These calculated values have been blurred a little, so none is exact

Y2O3 (space group Ia-3), interstitial W atoms with charge +6, bixbyite | approximate r2SCAN (remark: In r2SCAN a form with the displaced host atom further from the guest, or the host further rearranged, lies up to 0.9 eV below the lowest compact form) | migration enthalpy (in all three dimensions): 1.59 eV
monoclinic HfO2 (space group P21/c), W on Hf's site next to Zr on Hf's site | approximate HSE06 (remark: some electrons of W_Hf–Zr_Hf(-3) may be the host's own) | transition level above valence band (-1/-3): 5.27 eV
4H-SiC (space group P63mc), complex of Mg in place of one Si atom and a F_i interstitial | approximate HSE06 | 0/-1 ionization level above the VBM: 1.31 eV
Hf0.5Zr0.5O2 in hafnia's polar orthorhombic form, with Hf and Zr in alternate (001) planes, 1NN complex of the O interstitial with the W_Hf substitutional defect | approximate HSE06 | binding energy (attraction positive) for W_Hf(+2) + O_i(0) → W_Hf–O_i(+2): 0 eV
α-Al2O3, Zr atom occupying an Al site | approximate HSE06 | charge transition level (0/-1) below the conduction band minimum: 0.53 eV
wurtzite AlN, complex of a Ca atom occupying an Al site and S on the N site | approximate HSE06 | neutral binding energy: 4.67 eV
monoclinic ZrO2, substitutional Nb on the Zr site directly beside one O atom in an interstitial position | approximate HSE06 | binding energy, neutral complex from neutral partners: 1.29 eV
rutile GeO2, diffusing Sn interstitials in charge state +2 | approximate HSE06 (remark: r2SCAN's barrier changed by -0.31 eV from the smaller supercell to the larger, so it may not be converged in the cell's size; In r2SCAN, at the highest saddle, a mostly filled level lies 0.25 eV above the host's conduction edge, so with that method's gap the defect may not hold this charge there) | migration barrier (within the (0 0 1) plane): 3.83 eV
wurtzite GaN (space group P63mc), nearest-neighbor pair of the nitrogen vacancy and indium on the gallium site | approximate HSE06 | binding energy evaluated at the valence band's top: -0.18 eV
α-quartz SiO2, Mg_Si substitution beside substitutional F on the O sublattice | approximate HSE06 (remark: the host may rearrange around F_O–Mg_Si(+1)) | +1/0 level, VBM-referenced: 1.48 eV
Si-I, C substituting for Si next to C substituting for Si | approximate HSE06 | binding energy of the complex formed via C_Si(0) + C_Si(0) + e⁻ → C_Si–C_Si(-1): -1.22 eV
β-Ga2O3 (space group C2/m), Al on Ga's site next to Ti on Ga's site | approximate HSE06 | binding energy associated with Al_Ga(0) + Ti_Ga(0) → Al_Ga–Ti_Ga(0): 0.04 eV